Q: What does ML-DFT-r2SCAN give for SrZn5S6 (C2/m)?
A: The ionic part of the relative permittivity is 9.7.

Task: estimate the ML-r²SCAN and r²SCAN+rVV10 result for Mn2BeAs2S6 (P-3).
Answer: ionic part of the relative permittivity 4.46

Task: estimate the ML-r²SCAN+U and HSE06 result for AlCrO3 (Pnma).
Answer: ionic part of the relative permittivity 7.9

Task: estimate the ML-r²SCAN and r²SCAN+rVV10 result for ordered GaAs0.75P0.25 (Pmm2).
Answer: ionic part of the relative permittivity 1.85

Task: estimate the ML-DFT-r2SCAN result for MgAsP (I212121).
Answer: ionic part of the relative permittivity 3.05

Q: What does ML-r²SCAN and r²SCAN+rVV10 give for CsCdAs (P4/nmm)?
A: The ionic part of the relative permittivity is 6.7.

Task: estimate the ML-DFT-r2SCAN result for (H3O)CdCl3 (Pnma).
Answer: ionic part of the relative permittivity 4.43

Task: estimate the ML-DFT-r2SCAN result for GdY2S3N (Pnma).
Answer: ionic part of the relative permittivity 11.8

Q: What does ML-DFT-r2SCAN give for Ba2TeO3 (P-3)?
A: The ionic part of the relative permittivity is 10.3.

Task: estimate the ML-r²SCAN+U and HSE06 result for FeSeSO2F (R32).
Answer: ionic part of the relative permittivity 4.7

Task: estimate the ML-r²SCAN and r²SCAN+rVV10 result for Ho(OH)2F (P2_1/m).
Answer: ionic part of the relative permittivity 6.7

Q: What does ML-DFT-r2SCAN give for Ca2BeP2 (Cmc2_1)?
A: The ionic part of the relative permittivity is 7.2.

Q: What does ML-r²SCAN and r²SCAN+rVV10 give for BeHg2CdTe4 (I-42m)?
A: The ionic part of the relative permittivity is 5.8.

Task: estimate the ML-DFT-r2SCAN result for Sr6Po3Bi2O15 (I4/mmm).
Answer: ionic part of the relative permittivity 44.8

Task: estimate the ML-DFT-r2SCAN result for BaPd2S3 (P4_12_12).
Answer: ionic part of the relative permittivity 7.2

Q: What does ML-r²SCAN and r²SCAN+rVV10 give for Ra3GeO (Pnma)?
A: The ionic part of the relative permittivity is 21.3.